Compound, Symmetry, Functional, Compressional wave velocity [km/s]
NbNiPd2, No. 59, ML-r2SCAN meta-GGA, 5.46
C10Li6ZnN10O6, No. 15, ML-r²SCAN+rVV10, 5.50
Sr3Zn3Bi, No. 176, ML-r2SCAN meta-GGA, 3.22
ZnGe, No. 198, ML-r2SCAN meta-GGA, 4.19
S3NiGa3Sn2, No. 129, ML-r2SCAN meta-GGA, 4.26
InFeRh2O6, Pm-3m, ML-r2SCAN meta-GGA, 6.83
Re6Se7SBr2, No. 10, ML-r2SCAN meta-GGA, 2.53
Yb21Y14Mo4Au6, No. 156, ML-r2SCAN meta-GGA, 2.97
Sr2PbSn2, No. 65, ML-r2SCAN meta-GGA, 3.21
Y2Sc8Al, No. 123, ML-r2SCAN meta-GGA, 5.33
MoI3, Pmmn, ML-r²SCAN+rVV10, 2.18
VCoNi, No. 25, ML-r2SCAN meta-GGA, 6.25
MgZr4Au5, No. 123, ML-r2SCAN meta-GGA, 3.92
C44H26, No. 2, ML-r²SCAN+rVV10, 4.20
Dy2RuCd2, I4/mmm, ML-r2SCAN meta-GGA, 3.61
Ca2RhPt2, Immm, ML-r2SCAN meta-GGA, 4.12
Sr6YAl2, C2/m, ML-r2SCAN meta-GGA, 3.40
MgAuSc, No. 129, ML-r2SCAN meta-GGA, 4.00
LuPtSi, No. 187, ML-r2SCAN meta-GGA, 4.31
YMg2Pd3, P2/m, ML-r2SCAN meta-GGA, 4.25
AlNiC, No. 12, ML-r2SCAN meta-GGA, 7.43
Th2YGa2Si2, No. 71, ML-r2SCAN meta-GGA, 4.73
Na2Au, No. 140, ML-r2SCAN meta-GGA, 2.80
LaMg2Zn2, I4/mmm, ML-r2SCAN meta-GGA, 4.33
Sr2LaCr11O20, Cm, ML-r2SCAN meta-GGA, 7.51
Y3ZrTa2Cu3Te11S, Pm, ML-r²SCAN+rVV10, 3.28
YCoIn, No. 12, ML-r2SCAN meta-GGA, 4.22
Sc22Co2B3As2Pt3, No. 123, ML-r2SCAN meta-GGA, 5.34
Y4CSe2, Cmmm, ML-r2SCAN meta-GGA, 5.17
LaHfPt, No. 129, ML-r2SCAN meta-GGA, 3.39
Zr4Sc2TiGe2, No. 156, ML-r2SCAN meta-GGA, 5.28
Mn2Si3, No. 62, ML-r2SCAN meta-GGA, 7.65